Nb3Te4 (space group P6_3/m, hexagonal) by ML-r2SCAN meta-GGA -> mean linear thermal expansion at 300 K 10.2 ppm/K
Li5Ca4(PO4)4F (space group R3, rhombohedral) by ML-r²SCAN, quasi-harmonic to first order -> mean linear thermal expansion at 300 K by r2SCAN 14.5 10⁻⁶/K
NbNi4P2 (space group P4_2/mnm, tetragonal) by ML-r²SCAN, quasi-harmonic to first order -> mean linear thermal expansion at 300 K by r2SCAN 10.2 10⁻⁶/K
V9CrNi13PdPt4 (space group P-6m2, hexagonal) by ML-r²SCAN, quasi-harmonic to first order -> mean linear thermal expansion at 300 K by r2SCAN 9.8 10⁻⁶/K